Approximate values from a learned model for real and hypothetical materials.

Q: What does ML-r2SCAN with HSE06 band edges give for HfRu on GaP(001) (remark: this method failed a lab check)?
A: The φBn is 1.0 eV.

Q: What does ML-r2SCAN give for BeB2O4 (space group R-3) (temperature: 300)?
A: The directionally averaged lattice thermal conductivity κl at 300 K for a monoisotopic composition (Peierls–Boltzmann equation, r2SCAN) is 106 W m⁻¹ K⁻¹.

Task: estimate the ML-r2SCAN result for amorphous silicon scandium lanthanum oxynitride (Si0.7Sc0.25La0.05O1.168N0.454) (remark: a learned potential made the glass).
Answer: ΔEf -2.6 eV atom⁻¹

Task: estimate the ML-PBEsol result for the Ti6Mn5Si (021) surface (space group Pmmn).
Answer: electron work function 3.9 eV

Q: What does ML-r2SCAN+U+rVV10 give for Rb3MnBr7 (space group P4/mbm)?
A: The estimated E_gap is 0.3 eV.

Task: estimate the ML-r2SCAN result for the NiB2Se4 (201) surface (space group I422).
Answer: surface energy 0.2 J m⁻²

Q: What does ML-r2SCAN give for SrLuGe4N7 (space group P6_3mc)?
A: The bulk modulus K is 165 GPa.

Task: estimate the ML-r2SCAN+rVV10 result for the ZnSb2 (211) surface (space group I4_1/amd).
Answer: electron work function 4.6 eV

Task: estimate the ML-r2SCAN+rVV10 result for TlSn2Cl5 (space group P21/c).
Answer: estimated E_gap 3.3 eV

Task: estimate the ML-r2SCAN with HSE06 band edges result for N vacancy in Zn3MoN4 (space group Pmn21) (remark: further charges may be stable).
Answer: donor level (+/0) above Ev 2.3 eV

Q: What does ML-r2SCAN+U give for CaSr4O5 (space group Cmc2_1)?
A: The formation energy from the elements is -3.0 eV atom⁻¹.

Q: What does ML-r2SCAN+rVV10 give for the Ag6GaTe3Se2 (131) surface (space group C2/m)?
A: The surface energy is 0.4 J m⁻².

Q: What does ML-r2SCAN+rVV10 give for NiAl(110) on O-ended PtCoO2(0001) (delafossite structure) (remark: this method failed a lab check)?
A: The W_sep is 3.3 J m⁻².

Q: What does ML-r2SCAN give for V2Sb24S41 (space group P222)?
A: The high-frequency relative permittivity is 11.

Task: estimate the ML-HSE06 + SOC result for the interface of GaSb0.4375As0.5625 with In0.25Al0.75As0.5625Sb0.4375 (substrate: In0.3125Al0.6875P(110)) (remark: this method failed a lab check).
Answer: valence-band edge of GaAs0.5625Sb0.4375 above that of In0.25Al0.75As0.5625Sb0.4375 0.2 eV

Q: What does ML-r2SCAN give for Mg5U2GaCu5Sn (space group P4mm)?
A: The plasma frequency ωp is 3.2 eV.

Task: estimate the ML-HSE06 + SOC result for In0.1875Al0.8125As0.5P0.5/In0.0625Al0.875Ga0.0625As on GaAs(001) (remark: this method failed a lab check).
Answer: conduction-band edge of In0.0625Al0.875Ga0.0625As above that of In0.1875Al0.8125As0.5P0.5 0.1 eV

Task: estimate the ML-r2SCAN result for the Zn3WN4 (110) surface (space group P-43m).
Answer: surface energy 1.6 J m⁻²

Task: estimate the ML-r2SCAN result for KRb9AuI3F28 (space group P4nc).
Answer: formation energy from the elements -2.3 eV atom⁻¹

Task: estimate the ML-r2SCAN+rVV10 with HSE06 band edges result for Fm-3m ScSb(100) on P2/c ScTaO4(110) (remark: this method failed a lab check).
Answer: φBn 1.2 eV

Q: What does an ML model of the study of adsorption in HSE06+D4 (starting from r2SCAN+rVV10's structures) give for the AgGe2As3 (010) surface (space group Cc)?
A: The adsorption energy E_ads of HCOO calculated using HSE06 with the D4 dispersion correction is -1.3 eV.

Task: estimate the ML-r2SCAN result for K3SnO4 (space group P4_122).
Answer: hole mass 14 m0

Q: What does ML-HSE06 give for the Cs3ClF2 (0001) surface (space group P-3m1) (from the bulk band edges)?
A: The VBM depth below vacuum is 6.7 eV.

Q: What does ML-r2SCAN give for the a-Al2O3/In3Ti interface, with 7 O/nm² at the interface (remark: a learned potential made the glass)?
A: The unrelaxed Wad is 2.4 J m⁻².